Machine-learning estimates for real and hypothetical materials.

We ran ML-HSE06 with spin–orbit coupling on In0.6875Ga0.3125As/In0.0625Al0.9375As0.0625Sb0.9375 on AlP0.875Sb0.125(110) (remark: this method failed a lab check) and found that its band offset CBM(In₀.₀₆₂₅Al₀.₉₃₇₅As₀.₀₆₂₅Sb₀.₉₃₇₅) − CBM(In₀.₆₈₇₅Ga₀.₃₁₂₅As) is 0.22 eV.
We ran ML-HSE06 on VBaSe₂S (Amm2, #38) and found that its predicted energy band gap is 0.00 eV.
We ran ML-r²SCAN+U and HSE06 on Co₃La₃Ca₂Sr₄O₁₅ (Ccce, #68) and found that its static k value is 23.1.
We ran ML-r2SCAN on hafnium diselenide(100) (P2₁/c, #14) and found that its ionisation energy is 5.97 eV.